Calculated results with some random noise added

At the approximate HSE06 level, an extra, interstitial O atom beside Ta replacing a Zr atom in monoclinic ZrO2 shows a neutral binding energy of 1.39 eV.